A fitted model's guesses for possibly hypothetical materials (not first-principles results)

| Formula | Symmetry | Theory | F_vib(50 K) [meV/atom] |
|---|---|---|---|
| NiS2O5 | C2/c | ML-r2SCAN+rVV10 | 82 |
| LaRhTeO6 | P-31c | ML-r2SCAN | 69 |
| Fe4LuCa | P-3, #147 | ML-r2SCAN | 29 |
| Sr2Te2AsPdO9 | P-1, #2 | ML-r2SCAN | 62 |